Machine-learning estimates, not calculations

* SiC, Y atom at an interstitial site in the +3 charge state, 4H: ML-estimated r2SCAN migration barrier 2.44 eV
* monoclinic HfO2, N interstitial beside Si in place of one O atom: estimated HSE06 binding energy with the Fermi level at mid-gap 3.79 eV
* wurtzite GaN (P63mc), C on Ga's site next to F on N's site: estimated HSE06 Fermi-level-dependent binding energy at mid-gap 0.68 eV
* α-quartz SiO2, nearest-neighbor pair of tellurium in place of one oxygen atom and a magnesium atom occupying a silicon site: ML-estimated HSE06 neutral-state association energy 5.01 eV
* θ-Al2O3, nearest-neighbor pair of a vacant oxygen site and substitutional manganese on the aluminum sublattice: surrogate HSE06 defect-pair binding energy for Mn_Al(0) + v_O(0) → Mn_Al–v_O(0) 1.42 eV
* Si, complex formed by a vanadium interstitial and La on a lattice site: ML-estimated hybrid DFT (HSE06) E$_{bind}$ for (La$_\text{Si}$-vanadium$_\text{i}$)$^{2+}$ from La$_\text{Si}^{0}$ + vanadium$_\text{i}^{2+}$ (positive = bound) 1.06 eV